Formula  Symmetry  Case  Functional  Remark  Result
AlIn2Bi3As6  Cc  substitutional nickel on the aluminum site  an ML model of the study of a defect (r2SCAN, against HSE06's band edges)  further charges may be stable  defect formation energy at mid-gap under the most favorable growth conditions 1.26 eV
Mg2TeSe  P-4m2  substitutional fluorine on the selenium site  an ML model of the study of a defect (r2SCAN+rVV10, against HSE06's band edges)  further charges may be stable  defect formation energy at mid-gap under the most favorable growth conditions 1.13 eV
InAlSiO5  Pnma  silicon self-interstitial, in the growth that favours it most  ML-r2SCAN with HSE06 band edges  further charges may be stable  E_form (E_F at midgap) 3.18 eV
Sr2CaP2  Ibam  hydrogen interstitial defect, in the growth that favours it most  ML-r2SCAN+rVV10 with HSE06 band edges  further charges may be stable  E_form (E_F at midgap) 1.04 eV
InPO4  Cmcm  Mg on In's site, in the growth that favours it most  ML-r2SCAN with HSE06 band edges  further charges may be stable  E_form (E_F at midgap) 0.48 eV
zeolite ABW-type LiZnAsO4·H2O  -  substitutional nitrogen on the oxygen site, in the growth that favours it most  ML-r2SCAN with HSE06 band edges  further charges may be stable  E_form (E_F at midgap) 3.77 eV
GaAlN2  P3m1  substitutional gold on the aluminum site, in the growth that favours it most  ML-r2SCAN with HSE06 band edges  further charges may be stable  E_form (E_F at midgap) 6.22 eV
Ga2O3  Cc  oxygen vacancy, in the growth that favours it most  ML-r2SCAN with HSE06 band edges  further charges may be stable  E_form (E_F at midgap) 0.19 eV